LiSiTe<sub>2</sub> in P2<sub>1</sub> was studied in ML-r2SCAN+rVV10, where its hole mass equals 0.92 m_e.
monoclinic InGa<sub>3</sub>N<sub>4</sub> (010) [wurtzite (11-20)] grown on M'-type GdTaO<sub>4</sub> (001) was studied in ML-r2SCAN+rVV10 with HSE06 band edges (remark: 4f levels left out), where its valence offset (film less substrate) equals 1.65 eV.
Within ML-r2SCAN meta-GGA, Ba<sub>2</sub>Sr<sub>3</sub>Mg<sub>10</sub>N<sub>10</sub> in P-1 (at T = 300 K) is found to have an isotopically pure lattice thermal conductivity of 3.5 W/(m K).
amorphous Ga0.6Ca0.4O1.11N0.12 on monolayer MoS2 was studied in ML-r2SCAN with hybrid band edges (remark: a learned potential made the glass; this method failed a lab check), where its electron barrier equals 1.88 eV.
Within ML-r2SCAN+rVV10, the Au (100)/monolayer α-In<sub>2</sub>Se<sub>3</sub> (tetrahedral In down) contact is found to have a unrelaxed work of separation of 0.57 J/m².
Ba<sub>2</sub>YSbO<sub>6</sub> in Fm-3m was studied in ML-r2SCAN meta-GGA (remark: without LO-TO splitting), where its highest zone-center phonon equals 771 cm-1.
Within ML-r2SCAN meta-GGA, a crystalline Ti<sub>3</sub>TaN<sub>4</sub>/a-HfO<sub>2</sub> gate stack, with 4.5 O/nm² at the interface (remark: a learned potential made the glass; this method failed a lab check) is found to have an effective work function of 4.93 eV.
Within ML-r2SCAN+U, TlY<sub>2</sub>BiO<sub>7</sub> in C2 (remark: without LO-TO splitting) is found to have a highest zone-center phonon of 660 cm-1.